Within ML-r2SCAN, the (11-20) surface of Ti2Co3Si2 (space group R3m) is found to have a r2SCAN-calculated hydrogen adsorption energy ΔE_H of -1.06 eV.
The (001) surface of Pt2Nb3 (space group I4/mmm, no. 139) was studied in an ML model of the study of adsorption in HSE06 (starting from r2SCAN's structures), where its NH3 adsorption energy (HSE06) equals -0.75 eV.
The (011) surface of Al2BeGeO6 (space group Pnma, no. 62) was studied in an ML model of the study of adsorption in HSE06+D4 (starting from r2SCAN's structures), where its sulfur adsorption energy E_ads at the HSE06-D4 level equals 0.74 eV.
The (11-22) surface of IrCo4Fe (space group P-6m2, no. 187) was studied in ML-RPBE, where its ΔE_H (RPBE) equals -0.48 eV.
The (310) surface of SnCo4Fe (space group C2/m, no. 12) was studied in ML-RPBE, where its ΔE_C (RPBE) equals 1.62 eV.
The (131) surface of Ca2Sc3InW2N6 (space group Cmmm) was studied in ML-RPBE, where its CO adsorption energy (RPBE) equals -1.77 eV.
The (221) surface of V6CN2 (space group P4_2/mnm, no. 136) was studied in ML-RPBE, where its ΔE_O (RPBE) equals -2.44 eV.
Within ML-RPBE, the (11-21) surface of β-diplatinum silicide is found to have a ΔE_N (RPBE) of 0.69 eV.
Within ML-r2SCAN, the (100) surface of Nd5TeSe4 (space group C2/m) is found to have a r2SCAN-calculated hydrogen adsorption energy ΔE_H of -0.07 eV.
Within ML-r2SCAN, the (001) surface of YZr2B4Rh4 (space group Cc, no. 9) is found to have a H2O adsorption energy (r2SCAN) of -1.08 eV.
Within ML-RPBE, the (112) surface of Sn3AgSr (space group I4mm, no. 107) is found to have a ΔE_H (RPBE) of 0.25 eV.
The (0001) surface of ZnKAs (space group R-3m, no. 166) was studied in an ML model of the study of adsorption in HSE06 (starting from r2SCAN's structures), where its O adsorption energy (HSE06) equals 1.11 eV.
The (111) surface of Zr4SiB2N2 (space group Ama2, no. 40) was studied in an ML model of the study of adsorption in HSE06+D4 (starting from r2SCAN's structures), where its E_ads of OH (HSE06+D4) equals -1.92 eV.
The (021) surface of AuPd5Zr6 (space group C2/m, no. 12) was studied in an ML model of the study of adsorption in HSE06+D4 (starting from r2SCAN's structures), where its hydrogen adsorption energy E_ads at the HSE06-D4 level equals -1.11 eV.
The (110) surface of SiAlIn2 (space group Fm-3m, no. 225) was studied in ML-r2SCAN, where its r2SCAN-calculated hydrogen adsorption energy ΔE_H equals -0.06 eV.
Within an ML model of the study of adsorption in HSE06+D4 (starting from r2SCAN's structures), the (100) surface of In3AgSc2 (space group Pmm2, no. 25) is found to have a hydrogen adsorption energy E_ads at the HSE06-D4 level of -0.63 eV.